Estimated by a model fitted to DFT

estimated hybrid DFT (HSE06) gives the C_{Y}-Ga_{Y} complex in C-type yttria a binding energy of the complex (positive if bound) for C_{Y}^{3+} + Ga_{Y}^{+} → (C_{Y}-Ga_{Y})^{4+} of 0.71 eV.